Crystal	Symmetry	Case	Functional	Remark	Result
I41md NbP(001) on I-42d ZnSnAs2(110)	-	-	ML-r²SCAN+rVV10 with HSE06 band edges	this method failed a lab check	electron barrier 0.31 eV
rhombohedral lutetium scandate (LuScO3)	R3c	-	ML-r²SCAN	-	mean linear thermal expansion at 300 K 6.2 ppm/K
monoclinic Cs2PaSe3	C2/m	-	ML-r²SCAN and r²SCAN+rVV10	-	static dielectric constant 10.5
Ir5Si4	P-1	-	ML-r²SCAN	-	predicted band gap 0.00 eV
monoclinic CaNbS4(111) surface	P21/c	-	ML-r²SCAN	-	ionization energy 5.00 eV
tetragonal HfCo2Ir(001) surface	P4/mmm	-	ML-r²SCAN	-	surface energy 2.52 J/m²
cubic Cs2AgPbF6(321) surface	Fm-3m	-	ML-r²SCAN	-	surface energy 0.27 J/m²
tetragonal Ca2Au7Mg	P-4m2	-	ML-r²SCAN	-	predicted band gap 0.00 eV
tetragonal La2MgO2Se2	P42/nmc	-	ML-r²SCAN+rVV10	-	shear modulus 38.3 GPa
orthorhombic Ni2PtCu(151) surface	Cmmm	-	ML-RPBE	-	adsorption energy of CO by RPBE -1.54 eV
P2PtS6	C2/m	-	ML-HSE	-	predicted band gap 1.80 eV
C15H10Cl2O2	P-1	interstitial O	ML-r²SCAN with HSE06 band edges	further charges may be stable	transition level above valence band (+1/0) 0.32 eV
ZrN(100)/SnSe2 monolayer	-	-	ML-r²SCAN+rVV10	-	unrelaxed work of separation 2.42 J/m²
Im-3m Li(100) on Fm-3m Cu(111)	-	-	ML-r²SCAN+rVV10	this method failed a lab check	work of separation 1.99 J/m²
glassy C70H30 (3.156 g/cc)	-	-	ML-r²SCAN+rVV10	a learned potential made the glass	formation energy 0.39 eV/atom
tetragonal PbInS(001) surface	P4/nmm	-	ML-r²SCAN+rVV10	-	work function 3.73 eV
trigonal NdAl3SiC4(0001) surface	P3m1	-	an ML model of the study of adsorption in HSE06+D4 (starting from r²SCAN's structures)	-	adsorption energy of H by HSE06+D4 -0.95 eV
glassy Si25C51H24 (at.%, 3.017 g/cc)	-	-	ML-r²SCAN	a learned potential made the glass	static dielectric constant 10.9
Sr2NiBON	P4/nmm	-	ML-r²SCAN	-	phonon-limited resistivity at 300 K 26.0 μΩ cm
Hf3Sb7	Im-3m	(110) surface	ML-r²SCAN	-	surface energy 0.53 J/m²
triclinic V5In2W4OF13	P-1	-	ML-r²SCAN+U	-	electron effective mass 1.77 electron masses
tetragonal Pt5TeSb(112) surface	P4/mmm	-	ML-r²SCAN	-	work function 4.78 eV
tetragonal SrAu2Ge2	I4/mmm	-	ML-r²SCAN	-	phonon-limited resistivity at 300 K 22.0 μΩ cm
orthorhombic RhGe2	Cmce	-	ML-r²SCAN	-	predicted band gap 0.00 eV
tetragonal LaCu2AgP2	I4/mmm	-	ML-r²SCAN	-	shear modulus 36.2 GPa
rhombohedral Zr12Si2GeN6	R-3m	-	ML-r²SCAN	-	shear modulus 86 GPa
tetragonal Zr3GeO8	I-42m	zinc substituting for germanium, in the growth that favours it most	ML-r²SCAN with HSE06 band edges	further charges may be stable	formation energy with Fermi level in mid gap 0.61 eV
tetragonal LaCu2AlSi	P4/nmm	-	ML-r²SCAN	-	predicted band gap 0.00 eV
cubic LuPd(111) deposited on tetragonal CuBSe2(101)	-	-	ML-r²SCAN+rVV10 with HSE06 band edges	this method failed a lab check	electron barrier 1.40 eV
K2Ca2SbP	P4mm	-	ML-r²SCAN+rVV10	-	predicted band gap 1.97 eV
tetragonal aluminum nitride (AlN)	P42/mnm	silicon substituting for aluminum	ML-DD-RSH-CAM	further charges may be stable	transition level above valence band (+1/0) 5.97 eV
amorphous Sb27Ga11Te62	-	-	ML-r²SCAN with HSE06's shift	a learned potential made the glass; this method failed a lab check	predicted Tauc gap 0.73 eV